Estimates, from a fitted model

# ML-estimated Debye temperature [kelvin]; ML-estimated atomic volume [Å³]; ML-estimated bulk modulus B [GPa]
HoV6Sn5.4Pb0.6: 378, 18.6, 116
Ni7Sn3: 322, 13.5, 159
TbSi3Pt: 361, 17.3, 134
TlCuZrTe3: 158, 28, 31.2
Fe1.7Ru0.3P: 476, 11.4, 189
SrNiGe3: 321, 19.1, 77
TaPdP: 307, 14.5, 204
Li4GeSe4: 256, 22, 29.5
Ba3Al: 126, 47, 14.6
BaZn3: 223, 24, 38.7
CuSnSb2: 204, 27, 55
NdAs2Ir3: 276, 16.9, 184
Mn2GeSb: 285, 17.9, 61
FePtGe: 237, 14.2, 170
LaGe2Ir3: 334, 17.5, 185
I4/mmm YZn2Ru2Se2O4: 311, 14.3, 115